Approximate values from a learned model for known or invented materials (not simulated directly):

Calculations on Y3CuZn2 in Cmc2_1 with ML-DFT-r2SCAN yield a shear modulus of 30 GPa.
Calculations on Hf2Co3Si10 in P-6m2 with ML-DFT-r2SCAN yield a shear modulus of 105 GPa.
With ML-DFT-r2SCAN, we obtain for Ti2V3 in Amm2 a shear modulus of 42 GPa.
With ML-r2SCAN+U, we obtain for GdLu2V2O9 in Pmn21 a shear modulus of 64 GPa.
Calculations on CsBa2NpO5 in Immm with ML-DFT-r2SCAN yield a shear modulus of 30 GPa.
With ML-DFT-r2SCAN, we obtain for Sr5Ca3Th4Ga3H19 in I4mm a shear modulus of 32 GPa.
With ML-DFT-r2SCAN, we obtain for Lu4Mg14Ti7Te33 in I-43m a shear modulus of 13 GPa.
With ML-DFT-r2SCAN, we obtain for TlNbF6 in Ia-3 a shear modulus of 6 GPa.